{"formula": "YMo2Co10", "sg": "Immm", "xc": "ML-r2SCAN", "tensile modulus [GPa]": 186}